Estimates, from a fitted model

Columns: ML-estimated coefficient of thermal conductivity [W/mK]; ML-estimated shear modulus [GPa]; ML-estimated Debye temperature [kelvins]
FeSGe: 6.6 79 450
HfCrSb: 4.90 63 290
CsGd(SO4)2: 2.18 21.3 300
Ca₂.₉₅₈Mn₀.₀₀₂₇Cu₀.₀₀₀₃Fe₀.₀₉₉Al₁.₉₄Si₃O₁₂ (space group Ia3̄d): 7.3 109 820
Rb2Sr2Zn4Bi4P3: 5.1 18.1 180
sodium gold sulfide (NaAuS₂): 1.54 12.1 180
magnesium zinc oxide (Mg₀.₇₆Zn₀.₂₄O): 10.0 110 780
aluminum gallium arsenide (Al₀.₁₉Ga₀.₈₁As): 12.2 45.3 340
InClO (space group P4/nmm): 5.8 23.3 250
BaSbPbS₃F: 0.67 17.1 190
potassium bismuth telluride (KBiTe₂): 0.78 15.8 170
Tl₃NbTe₃.₅Se₀.₅: 0.301 8.3 110
Li₃Ca₄La₃Si₂S₁₄: 1.20 29.6 330
KYO2: 6.6 55 460
gold mercury boride (Au₃HgB₇): 26.8 68 340
SnHgAs2 (space group I-42d): 2.80 24.4 200